| Crystal | Symmetry | Case | Theory | Remark | Result |
|---|---|---|---|---|---|
| TiZrSe | Fddd | - | ML-r2SCAN | - | DOS at the Fermi level (SOC included) 0.497 per eV per atom |
| LaV₂SnN | P4/mmm | - | ML-r2SCAN | - | spectral width of the hyperbolic regime 0.000 eV |
| MgZn₂S₃ | Imm2 | Al substitutional on Zn | ML-r2SCAN with HSE06 band edges | further charges may be stable | (+/0) level's depth below the conduction band minimum 0.04 eV |
| Ni₁₄AlSn | P4/mmm | - | ML-r2SCAN | - | imaginary dielectric function ε2 (interband only) at 2 eV 19.7 |
| ordered AuIn₀.₅Ga₀.₅ | P2₁/m | - | ML-r2SCAN | - | stiffness coefficient c13 74 GPa |
| Sr₄Ge₅Si₂ | P2/m | - | ML-r2SCAN | - | ρ 4.61 g/cm3 |
| GaSe (0001) (P6̄m2) with a cubic GeTe (100) overlayer | - | - | ML-r2SCAN+rVV10 | - | interface dipole potential 0.06 eV |
| HfFe5 | Cmmm | - | ML-r2SCAN | - | degree of spin polarisation at the Fermi energy -44 % |